rhombohedral Li2YBr6(10-17) surface (space group #148) / ML-r2SCAN+rVV10 / E_vac − EF 6.66 eV
monoclinic TiMnSi4(001) surface (space group #3) / ML-r2SCAN meta-GGA / E_vac − EF 4.08 eV
hexagonal Sc4MgC2Sb(11-23) surface (space group #187) / ML-r2SCAN meta-GGA / E_vac − EF 3.34 eV
monoclinic LaNiPdSn2(010) surface (space group #11) / ML-r2SCAN meta-GGA / E_vac − EF 3.99 eV
ZrPtGe (space group Pnma), (100) surface / ML-r2SCAN meta-GGA / E_vac − EF 2.89 eV
tetragonal Mg4Pt3Tl(110) surface (space group #123) / ML-r2SCAN meta-GGA / E_vac − EF 4.00 eV
Ta3Mn3ZnB3P3 (space group Cmmm), (100) surface / ML-r2SCAN meta-GGA / E_vac − EF 4.66 eV
tetragonal La5Ag2Bi(102) surface (space group #140) / ML-r2SCAN+rVV10 / E_vac − EF 3.02 eV